Machine-learning estimates, not calculations

| Compound | System | Theory | Remark | Transition level above valence band (0/-1) [eV] |
|---|---|---|---|---|
| 4H-SiC | complex of P at a C site and substitutional Zr on the Si sublattice | ML-estimated HSE06 | shallow levels aren't counted | 3.12 |